Estimated by a model fitted to DFT

Compound  Method  Remark  Ideal work of separation [J/m2]
P6̄m2 WC(112̄0) on a Pnma LaFeO₃(110) substrate  ML-r²SCAN+rVV10  this method failed a lab check: work of separation  2.6
Pm3̄m LuMg(110) on a R3̄m NaInSe₂(101̄1) substrate  ML-r²SCAN+rVV10  this method failed a lab check: work of separation  1.9
C2/c BiVO₄(010) on an Immm CsO(010) substrate  ML-r²SCAN+rVV10  -  0.7
Ga(010) on VC(110) (rock salt structure)  ML-r²SCAN+rVV10  this method has passed no lab check, and failed one on pairs that react  3
P6₃/mmc La(0001) on a P3̄m1 Sc₂C(011̄1) substrate  ML-r²SCAN+rVV10  -  1.8
I4/mcm Ir₃Si(001) on a Pm3̄m CuAu₃(100) substrate  ML-r²SCAN+rVV10  -  3.7
P4₂/n Nb₃Si(100) on a Fm3̄m Pt(100) substrate  ML-r²SCAN+rVV10  -  5.7
P6̄m2 MoP(0001) on a P6₃/mcm Y₅Ge₃(0001) substrate  ML-r²SCAN+rVV10  -  3.5
R3̄m KTbS₂(0001) on a P3̄m1 Mg₃Sb₂(0001) substrate  ML-r²SCAN+rVV10  -  0.6
I4/mcm Ta₅Ge₃(110) on a C2/m Nb₂Se(001) substrate  ML-r²SCAN+rVV10  -  2.5
I4̄2d SiO₂(101) on a R3̄m KErTe₂(101̄4) substrate  ML-r²SCAN+rVV10  -  1.7
AgMg(110)–Mo₂N(101) interface  ML-r²SCAN+rVV10  this method has passed no lab check, and failed one on pairs that react  2.7
Cmcm Sr₃Sn₂O₇(100) on an I4/mmm Ca₂ZnN₂(001) substrate  ML-r²SCAN+rVV10  -  0.8
Fd3̄m HfMo₂(111) on a P6₃22 Ni₃N(0001) substrate  ML-r²SCAN+rVV10  -  5.3
Fm-3m Ir(111) on Pnma Sr2Si(010)  ML-r²SCAN+rVV10  this method failed a lab check: work of separation  3.4
W(110)–WO₃(1̄01) interface  ML-r²SCAN+rVV10  this method failed a lab check: a work of adhesion's change between two substrates  1.4